| crystal | space group | case | method | remark | result |
|---|---|---|---|---|---|
| Y3CdSn2Te7 | C2/m | (101) surface | ML-r2SCAN | - | surface formation energy 0.3 J m⁻² |
| Sr$_{3}$Mg$_{6}$NiGe$_{5}$ | No. 121 | - | ML-r2SCAN | - | plasma frequency 2.1 eV |
| non-crystalline silicon magnesium oxynitride (Si$_{0.77}$Mg$_{0.23}$O$_{1.59}$N$_{0.12}$) | - | - | ML-r2SCAN | a learned potential made the glass | total dielectric constant (electronic + ionic) 5.5 |
| Na6PdCl8 | Fm-3m | - | ML-HSE06 | - | estimated band-gap energy 2.9 eV |
| Hf$_{5}$Os$_{2}$C$_{7}$ | No. 107 | - | ML-r2SCAN | - | G 180 GPa |
| Ir2BiF11 | Ibam | - | ML-r²SCAN+U | - | average electron effective mass 11 m_0 |
| non-crystalline tantalum aluminum oxynitride (Ta$_{0.65}$Al$_{0.35}$O$_{1.189}$N$_{0.64}$) | - | - | an ML model of a learned potential | - | density 6.1 g/cc |
| La12Ta2SbTcO28 | P2 | - | ML-HSE06 | - | estimated band-gap energy 2.1 eV |
| CaLa$_{3}$AgCl$_{12}$(111) slab | No. 62 | - | ML-r²SCAN+rVV10 | - | surface formation energy 0.4 J m⁻² |
| Gd4SnAs2O13 | P-3m1 | (0001) surface | ML-r2SCAN | - | surface formation energy 0.9 J m⁻² |
| Pt8AlGe7 | Pm | - | ML-r2SCAN | - | plasma frequency 3.9 eV |
| non-crystalline Se$_{0.7}$As$_{0.15}$Sb$_{0.08}$Ga$_{0.07}$ | - | - | ML-r²SCAN+D3 | a learned potential made the glass | estimated E$_{gap}$ (excl. tail states) 1.4 eV |